ordered Hg0.25Zn0.75Se [Pmn21], Li on the Hg site by ML-HSE06 (remark: further charges may be stable) -> transition level above valence band (0/-1) 0.0 eV
TiAs2O7 [C2/c], Nb on Ti's site by ML-HSE06 (remark: further charges may be stable) -> transition level above valence band (0/-1) 4.1 eV